Machine-learning estimates, not calculations

Formula & Space group & System & Method & Remark & Result \\
\hline
HfZrO4 & #7 & Zr vacancy complexed with Cu in an interstitial position (V_Zr–Cu_i), an ordered alloy & ML-estimated HSE06 & shallow levels aren't counted & ε(−1/+1) − E_v 1.41 eV \\
4H-SiC & P63mc & B on Si's site next to W on Si's site & ML-HSE06 & - & binding energy of the complex (neutral pair from neutral constituents, isolated defects minus complex) 2.29 eV \\
C & Fd-3m & Ag on C's site next to Zn on C's site & estimated HSE06 & - & binding energy of the complex (Fermi level in the middle of the gap, isolated defects minus complex) 5.04 eV \\
cubic BN & - & C in an interstitial position complexed with Cr in an interstitial position (C_i–Cr_i) & ML-estimated HSE06 & shallow levels aren't counted & ε(+1/+2) − E_v 1.77 eV \\
anatase (TiO2) & - & Br at the O position complexed with W at the Ti position (Br_O–W_Ti) & ML-HSE06 & shallow levels aren't counted & ε(+2/+3) − E_v 3.07 eV \\
β-Ga2O3 & - & Li at the Ga position complexed with Te at the O position (Li_Ga–Te_O) & ML-estimated HSE06 & shallow levels aren't counted & ε(0/+2) − E_v 2.31 eV \\
zinc-blende GaAs & F-43m & Si on As's site next to interstitial Li & ML-predicted HSE06 & - & binding energy of the complex (Si_As′ + Li_i^{•} -> (Si_As-Li_i)^{×}, isolated defects minus complex) 0.37 eV \\
fluorite CaF2 & - & Sn at the Ca position complexed with a Ca vacancy (Sn_Ca–V_Ca) & ML-estimated HSE06 & - & binding energy of the complex (Sn_Ca′′ + V_Ca′′ -> (Sn_Ca-V_Ca)′′′′, isolated defects minus complex) -1.17 eV \\
α-Al2O3 & R-3c & Be on Al's site next to Na on Al's site & ML-HSE06 & - & binding energy of the complex (Be_Al′ + Na_Al′′ -> (Be_Al-Na_Al)′′′, isolated defects minus complex) -0.78 eV \\
monoclinic ZrO2 & P21/c & Fe on Zr's site next to interstitial O & estimated HSE06 & shallow levels aren't counted & ε(+1/+2) − E_v 0.79 eV \\
Ge & Fd-3m & P migration by the vacancy mechanism, diamond-cubic, on Ge's site, paired with a vacancy of Ge, charge -2 & ML-estimated HSE06 & - & migration barrier 1.18 eV \\
MgO & - & Al at the Mg position complexed with Lu at the Mg position (Al_Mg–Lu_Mg) & surrogate HSE06 & - & binding energy of the complex (Al_Mg^{•} + Lu_Mg^{×} -> (Al_Mg-Lu_Mg)^{•}, isolated defects minus complex) 0.08 eV \\